{"formula": "a-SiO2–largely disordered HfLu interface", "xc": "ML-r²SCAN", "remark": "a learned potential made the glass; this method failed a lab check", "effective work function [eV]": 3.29}
{"formula": "a-HfO2–Lu3Zr interface", "xc": "ML-r²SCAN", "remark": "a learned potential made the glass; this method failed a lab check", "effective work function [eV]": 3.33}
{"formula": "a-ZrO2–crystalline HfNbN2 interface", "xc": "ML-r²SCAN", "remark": "a learned potential made the glass; this method failed a lab check", "effective work function [eV]": 3.82}
{"formula": "crystalline TiAlN2 on amorphous HfSiO4", "xc": "ML-r²SCAN", "remark": "a learned potential made the glass; this method failed a lab check", "effective work function [eV]": 3.70}
{"formula": "a-ZrO2–crystalline MoPbC2 interface, with 2 interfacial O atoms per nm²", "xc": "ML-r²SCAN", "remark": "a learned potential made the glass; this method failed a lab check", "effective work function [eV]": 4.10}
{"formula": "a-HfO2–Zn3Ir interface", "xc": "ML-r²SCAN", "remark": "a learned potential made the glass; this method failed a lab check", "effective work function [eV]": 3.77}
{"formula": "a-HfO2–Nb3Cu interface, with 4.5 interfacial O atoms per nm²", "xc": "ML-r²SCAN", "remark": "a learned potential made the glass; this method failed a lab check", "effective work function [eV]": 4.10}
{"formula": "a-HfSiO4–Mo3Ta interface, with 4.5 interfacial O atoms per nm²", "xc": "ML-r²SCAN", "remark": "a learned potential made the glass; this method failed a lab check", "effective work function [eV]": 4.44}
{"formula": "a-Al2O3–crystalline W3ZrN4 interface, with 2 interfacial O atoms per nm²", "xc": "ML-r²SCAN", "remark": "a learned potential made the glass; this method failed a lab check", "effective work function [eV]": 5.27}
{"formula": "Nb3Co on amorphous SiO2", "xc": "ML-r²SCAN", "remark": "a learned potential made the glass; this method failed a lab check", "effective work function [eV]": 3.93}
{"formula": "a-ZrO2–Cr3Tc interface", "xc": "ML-r²SCAN", "remark": "a learned potential made the glass; this method failed a lab check", "effective work function [eV]": 4.13}
{"formula": "a-ZrO2–Y3Mg interface", "xc": "ML-r²SCAN", "remark": "a learned potential made the glass; this method failed a lab check", "effective work function [eV]": 3.57}